Surrogate-model predictions

4H-SiC, Be on Si's site next to Sn on Si's site; ML-predicted HSE06 (remark: shallow levels aren't counted); -1/-2 thermodynamic level below the CBM: 1.95 eV
silicon, Ge interstitial with charge +1; ML-estimated r2SCAN; energy barrier for diffusion (excluding formation): 0.75 eV
baddeleyite-type HfO2, Lu-on-Hf substitution next to one N atom in place of a host O atom; ML-estimated HSE06; complex binding energy, Lu_Hf(0) + N_O(+5) → Lu_Hf–N_O(+5): 1.25 eV
sapphire (Al2O3), nearest-neighbour pair of an interstitial K atom and the S-on-O substitution; ML-HSE06; binding energy of the -1 complex: 0.63 eV
wurtzite AlN [P63mc], As_Al-Ga_Al complex; surrogate HSE06 (remark: shallow levels aren't counted); transition level above valence band (0/-2): 4.98 eV
ZrO2, Y in interstitial configuration, q = +3, monoclinic; estimated r2SCAN; kinetic barrier to long-range diffusion: 2.17 eV
GaN [P63mc], Lu_Ga with a neighbouring V_Ga carrying total charge -3, wurtzite; ML-predicted r2SCAN; long-range migration barrier: 2.44 eV
α-quartz SiO2, Fe_i-O_i pair; ML-HSE06 (remark: shallow levels aren't counted); position of the +2/+1 level above the VBM: 0.57 eV
HfZrO4 [Pc], nearest-neighbor pair of Sr replacing a Zr atom and a Li atom occupying a Zr site, an ordered alloy; ML-predicted HSE06 (remark: shallow levels aren't counted); -1/-3 level relative to the VBM: 1.67 eV